| crystal | method | remark | conduction band offset (barrier for electrons) [eV] |
|---|---|---|---|
| a-Hf0.5Sc0.5O1.5N0.17 gate dielectric on Ga2AsP | ML-r²SCAN with hybrid band edges | a learned potential made the glass; this method failed a lab check | 1.43 |
| amorphous Zr0.7La0.3O1.85 on GaN | ML-r²SCAN with hybrid band edges | a learned potential made the glass; this method failed a lab check | 1.54 |
| a-ScTaO4 gate dielectric on GaN | ML-r²SCAN with hybrid band edges | a learned potential made the glass; this method failed a lab check | 1.59 |
| a-Hf0.8Zr0.2O1.22N0.52 gate dielectric on Ga2AsP | ML-r²SCAN with hybrid band edges | a learned potential made the glass; this method failed a lab check | 0.89 |
| a-Ta0.8Mg0.2O2.2 gate dielectric on GaN | ML-r²SCAN with hybrid band edges | a learned potential made the glass; this method failed a lab check | 1.45 |
| amorphous Lu0.8Hf0.2O1.6 on In2AsP | ML-r²SCAN with hybrid band edges | a learned potential made the glass; this method failed a lab check | 2.85 |
| a-BaO2 gate dielectric on 4H-SiC | ML-r²SCAN with hybrid band edges | a learned potential made the glass; this method failed a lab check | -0.02 |
| a-Ga0.6Al0.4O1.5 gate dielectric on single-layer WSe2 | ML-r²SCAN with hybrid band edges | a learned potential made the glass; this method failed a lab check | -0.07 |
| a-Lu2Si2O7 gate dielectric on GaSb | ML-r²SCAN with hybrid band edges | a learned potential made the glass; this method failed a lab check | 2.96 |
| a-Si0.9Dy0.1O1.95 gate dielectric on GaN | ML-r²SCAN with hybrid band edges | a learned potential made the glass; this method failed a lab check; 4f levels left out | 3.78 |
| a-Sm0.8Ti0.2O1.37N0.15 gate dielectric on Si | ML-r²SCAN with hybrid band edges | a learned potential made the glass; this method failed a lab check; 4f levels left out | 1.44 |
| amorphous Si0.7Al0.3O1.13N0.48 on Ge | ML-r²SCAN with hybrid band edges | a learned potential made the glass; this method failed a lab check | 3.58 |